These calculated values have been blurred a little, so none is exact

approximate HSE06 gives La on Zr's site next to Sr on Zr's site in monoclinic ZrO2 a complex binding energy, La_Zr(-1) + Sr_Zr(-2) → La_Zr–Sr_Zr(-3) of -0.4 eV.
approximate HSE06 predicts that Ge hopping via vacancies in In2O3 (Ia-3) (bixbyite, on In's site, paired with a vacancy of In, charge -2) has a migration barrier (in all three dimensions) of 2.54 eV.